* Nb3V gate on amorphous Al2O3: ML-DFT-r2SCAN (remark: a learned potential made the glass) unrelaxed work of separation 2.9 J/m²
* CuSr gate on amorphous ZrO2: ML-DFT-r2SCAN (remark: a learned potential made the glass) unrelaxed work of separation 2.6 J/m²
* AuBe gate on amorphous ZrO2: ML-DFT-r2SCAN (remark: a learned potential made the glass) unrelaxed work of separation 2.7 J/m²
* Cu3Sb gate on amorphous SiO2: ML-DFT-r2SCAN (remark: a learned potential made the glass) unrelaxed work of separation 0.0 J/m²
* crystalline Tc3GaN4 on amorphous Al2O3: ML-DFT-r2SCAN (remark: a learned potential made the glass) unrelaxed work of separation 1.4 J/m²
* LaNi gate on amorphous SiO2: ML-DFT-r2SCAN (remark: a learned potential made the glass) unrelaxed work of separation 2.2 J/m²
* SnSr gate on amorphous HfSiO4, interfacial oxygen 4.5 nm⁻²: ML-DFT-r2SCAN (remark: a learned potential made the glass) unrelaxed work of separation 2.1 J/m²
* crystalline Os3Nb gate on amorphous Al2O3: ML-DFT-r2SCAN (remark: a learned potential made the glass) unrelaxed work of separation 2.4 J/m²
* crystalline W3Ru gate on amorphous Al2O3, interfacial oxygen 4.5 nm⁻²: ML-DFT-r2SCAN (remark: a learned potential made the glass) unrelaxed work of separation 2.1 J/m²
* crystalline NbInC2 gate on amorphous ZrO2, interfacial oxygen 7 nm⁻²: ML-DFT-r2SCAN (remark: a learned potential made the glass) unrelaxed work of separation 2.9 J/m²
* VGa gate on amorphous Al2O3: ML-DFT-r2SCAN (remark: a learned potential made the glass) unrelaxed work of separation 0.8 J/m²
* W3Al gate on amorphous HfO2: ML-DFT-r2SCAN (remark: a learned potential made the glass) unrelaxed work of separation 2.6 J/m²
* crystalline Sc3Cu on amorphous ZrO2 with 2 O/nm² between them: ML-DFT-r2SCAN (remark: a learned potential made the glass) unrelaxed work of separation 5.0 J/m²
* W3Ta gate on amorphous SiO2: ML-DFT-r2SCAN (remark: a learned potential made the glass) unrelaxed work of separation 2.1 J/m²
* Nb3Re on amorphous SiO2: ML-DFT-r2SCAN (remark: a learned potential made the glass) unrelaxed work of separation 2.3 J/m²
* Pb gate on amorphous SiO2: ML-DFT-r2SCAN (remark: a learned potential made the glass) unrelaxed work of separation 0.0 J/m²